amorphous Sr27.2La23.1O25.3N24.4 by ML-r²SCAN with HSE06's shift (remark: a learned potential made the glass; this method failed a lab check) => predicted Tauc gap 2.4 eV
amorphous Si-Ca-B-O (cation ratio Si:Ca:B = 62:24:14) by ML-r²SCAN with HSE06's shift (remark: a learned potential made the glass; this method failed a lab check) => predicted Tauc gap 6.8 eV
amorphous Nb32.9O36.9N30.2 by ML-r²SCAN with HSE06's shift (remark: a learned potential made the glass; this method failed a lab check) => predicted Tauc gap 2.9 eV
amorphous germanium-tellurium-sulfur (50 at.% Ge, 27 at.% Te and 23 at.% S) by ML-r²SCAN with HSE06's shift (remark: a learned potential made the glass; this method failed a lab check) => predicted Tauc gap 0.5 eV
amorphous germanium-tellurium-sulfur (50 at.% Ge, 26 at.% Te and 24 at.% S) by ML-r²SCAN with HSE06's shift (remark: a learned potential made the glass; this method failed a lab check) => predicted Tauc gap 0.5 eV
amorphous Hf-Si-Al-O (cation ratio Hf:Si:Al = 62:29:9) by ML-r²SCAN with HSE06's shift (remark: a learned potential made the glass; this method failed a lab check) => predicted Tauc gap 5.8 eV
amorphous antimony-tellurium-selenium (3 at.% Sb, 9 at.% Te and 88 at.% Se) by ML-r²SCAN with HSE06's shift (remark: a learned potential made the glass; this method failed a lab check) => predicted Tauc gap 1.2 eV
amorphous Lu52Ti48 oxide by ML-r²SCAN with HSE06's shift (remark: a learned potential made the glass; this method failed a lab check) => predicted Tauc gap 4.3 eV
amorphous Ge57Fe43 oxynitride with 17% N by ML-r²SCAN with HSE06's shift (remark: a learned potential made the glass; this method failed a lab check) => predicted Tauc gap 3.6 eV
amorphous Al72Mg20Lu8 oxide by ML-r²SCAN with HSE06's shift (remark: a learned potential made the glass; this method failed a lab check) => predicted Tauc gap 5.4 eV
amorphous Al27.5Si11.2B2.9O39.1N19.3 by ML-r²SCAN with HSE06's shift (remark: a learned potential made the glass; this method failed a lab check) => predicted Tauc gap 5.1 eV
amorphous Hf-Zr-W-Ta-O (cation ratio Hf:Zr:W:Ta = 53:27:12:8) by ML-r²SCAN with HSE06's shift (remark: a learned potential made the glass; this method failed a lab check) => predicted Tauc gap 4.3 eV